GaN with an a-La0.9Y0.1O1.09N0.27 overlayer
functional: ML-r²SCAN with hybrid band edges
remark: a learned potential made the glass; this method failed a lab check
electron barrier: 0.81 eV

InAs with an a-Ge0.6Al0.4O0.72N0.72 overlayer
functional: ML-r²SCAN with hybrid band edges
remark: a learned potential made the glass; this method failed a lab check
electron barrier: 2.24 eV

amorphous Ti0.8Y0.2O1.9 on GaP
functional: ML-r²SCAN with hybrid band edges
remark: a learned potential made the glass; this method failed a lab check
electron barrier: 0.24 eV

amorphous Tb0.8Pr0.2O1.5 on GaN
functional: ML-r²SCAN with hybrid band edges
remark: a learned potential made the glass; this method failed a lab check; 4f levels left out
electron barrier: 1.31 eV